Q: What does ML-DD-RSH-CAM give for a Li self-interstitial in BaLi2Te2 in Pnma, No. 62 (remark: further charges may be stable)?
A: The transition level above valence band (0/-1) is 2.91 eV.